{"compound": "Pnma TiSi(110) on Pm-3m LaCd(100)", "method": "ML-r²SCAN+rVV10", "ΔΦ (TiSi relative to LaCd) [eV]": 1.17}
{"compound": "orthorhombic CuTe(001) on a tetragonal FePt(001) substrate", "method": "ML-r²SCAN+rVV10", "ΔΦ (CuTe relative to FePt) [eV]": 0.06}